Approximate values from a learned model for real and hypothetical materials (not calculations)

formula  symmetry  case  functional  remark  result
GaAl(LaO3)2  R-3  temperature: 300  ML-DFT (r2SCAN)  -  Tr(κL)/3 of the isotopically pure material at room temperature (BTE, r2SCAN functional) 4.7 W m-1 K-1
Fm-3m Au(100) on C2/m Sb2AsS2(20-1)  -  -  ML-r2SCAN+rVV10  this method failed a lab check  work of separation W_sep 0.91 J m⁻²
orthorhombic NbAs3Au2F24  Pbcm  -  ML-r2SCAN+rVV10  -  bulk modulus K 16.8 GPa
orthorhombic Li2ZnSiO4  Pmn21  O vacancy migration, ion charge: -2, path: the easiest  ML-HSE06 on a learned potential's paths  -  migration barrier 1.17 eV